These calculated values have been blurred a little, so none is exact

Within approximate HSE06, Ti substituting for Hf beside N substituting for O in HfSiO4 (I41/amd) is found to have a ε(-1/-2) referenced to the valence band edge of 4.66 eV.